Surrogate-model predictions for materials that may not exist:

Q: What does ML-r²SCAN+rVV10 give for amorphous As53W18Se29 (remark: a learned potential made the glass)?
A: The Young's modulus of elasticity is 35.8 GPa.